A fitted model's guesses for possibly hypothetical materials (not simulated directly).

[ML-r2SCAN meta-GGA] amorphous La₁₇.₇Hf₁₅.₂Al₄.₁O₆₃ (remark: a learned potential made the glass): zero-frequency dielectric constant = 21.1
[ML-r2SCAN meta-GGA] Au₄Ag₃Al₂Sr₂ in P321, no. 150: K0 = 73 GPa